Machine-learning estimates, not calculations

At the estimated HSE06 level, strontium substituting for aluminum next to a copper atom at an interstitial site in α-Al2O3 shows a binding energy of the complex formed via Sr_Al(-1) + Cu_i(+1) → Sr_Al–Cu_i(0) of 0.71 eV.